compound, space group, method, α_dir(589 nm) [per μm]
Ag2GaInSe4, "I-4, no. 82", ML-r2SCAN+rVV10 shifted to the HSE06 gap, 6.7
Ba3Cd2S8Sr3, "Pmn21, no. 31", ML-r2SCAN+rVV10 shifted to the HSE06 gap, 0.0
H14N10O4Pt, "P-1, no. 2", ML-r2SCAN+rVV10 shifted to the HSE06 gap, 0.0
Cu2F7Na2Rb, "I4/mmm, no. 139", ML-r2SCAN shifted to the HSE06 gap, 0.0